MgGa4As4Se (space group R3m), (11-20) surface
functional: ML-r2SCAN+rVV10
ionization potential: 5.3 eV